Output of a DFT surrogate for materials that may not exist:

According to ML-r2SCAN, Ag4 As3 B1 Ca4 S12 (No. 146) has a modulus of rigidity of 10 GPa.
According to ML-r2SCAN, Co1 Si2 Sn1 (No. 11) has a Drude plasma frequency of 4.4 eV.
According to ML-r2SCAN, Pd2Sn3Al (Pmm2) has an incompressibility of 93 GPa.
At the ML-HSE06 level, the (100) surface of K2VO(P2O7) (P4bm) (from the bulk band edges) shows a VBM depth below vacuum of 7.0 eV.